According to ML-r2SCAN, monoclinic Au2Fe6S (C2/m) has a bulk modulus K of 135 GPa.